# Output of a DFT surrogate for real and hypothetical materials (not simulated directly)

[ML-r2SCAN+rVV10] TiAl(101) deposited on quartz-structured SiO2(0001) (remark: this method failed a lab check): work of separation = 0.23 J m-2